compound	theory	remark	ideal work of separation [J/m^2]
MnSiTe3 (2L)	ML-r2SCAN+rVV10	this method failed a lab check	0.29
ZrTiTe4 (2L)	ML-r2SCAN+rVV10	this method failed a lab check	0.34
bilayer ZrRhSe	ML-r2SCAN+rVV10	this method failed a lab check	0.42
bilayer Nb2PdTe6	ML-r2SCAN+rVV10	this method failed a lab check	0.36
bilayer MoCdTeO6	ML-r2SCAN+rVV10	this method failed a lab check	0.55
bilayer NbF4	ML-r2SCAN+rVV10	this method failed a lab check	0.43
RuOCl2 (2L)	ML-r2SCAN+rVV10	this method failed a lab check	0.27
bilayer MnF4	ML-r2SCAN+rVV10	this method failed a lab check	0.28
TaNiTe2 (2L)	ML-r2SCAN+rVV10	this method failed a lab check	0.37
bilayer ZrSe	ML-r2SCAN+rVV10	this method failed a lab check	0.48
FeC2N2S2 (2L)	ML-r2SCAN+rVV10	this method failed a lab check	0.22
AgC2S2O6F6 (2L)	ML-r2SCAN+rVV10	this method failed a lab check	0.16
ThNI (2L)	ML-r2SCAN+rVV10	this method failed a lab check	0.28
bilayer Ta3IrSe8	ML-r2SCAN+rVV10	this method failed a lab check	0.34
LaI2 (2L)	ML-r2SCAN+rVV10	this method failed a lab check	0.21
V2Se (2L)	ML-r2SCAN+rVV10	this method failed a lab check	0.49